A fitted model's guesses (not simulated directly):

According to ML-r2SCAN+U shifted to the HSE06 gap, Sr2NiTeO6 (Fm-3m) has a direct optical absorption coefficient α at λ = 589 nm of 0.0 per μm.
At the ML-r2SCAN+rVV10 shifted to the HSE06 gap level, monoclinic ZnAl2GeSe6 (Cc, monoclinic) shows a direct optical absorption coefficient α at λ = 589 nm of 0.0 per μm.
At the ML-r2SCAN+rVV10 shifted to the HSE06 gap level, monoclinic Bi3AlTe6 (P21/m, monoclinic) shows a direct optical absorption coefficient α at λ = 589 nm of 41.9 per μm.
According to ML-r2SCAN shifted to the HSE06 gap with spin–orbit coupling, trigonal Tl3ICl2 (P-3m1, trigonal) has a direct optical absorption coefficient α at λ = 589 nm of 0.1 per μm.
At the ML-r2SCAN+rVV10 shifted to the HSE06 gap level, monoclinic RbCuCl3 (P2/c, monoclinic) shows a direct optical absorption coefficient α at λ = 589 nm of 0.0 per μm.
At the ML-r2SCAN shifted to the HSE06 gap level, LiBF4 (I-42m) shows a direct optical absorption coefficient α at λ = 589 nm of 0.0 per μm.
At the ML-r2SCAN shifted to the HSE06 gap with spin–orbit coupling level, orthorhombic BaEuB14H20 (Fddd, orthorhombic) shows a direct optical absorption coefficient α at λ = 589 nm of 0.1 per μm.
According to ML-r2SCAN shifted to the HSE06 gap, triclinic BaY2SnSe6 (P-1, triclinic) has a direct optical absorption coefficient α at λ = 589 nm of 0.7 per μm.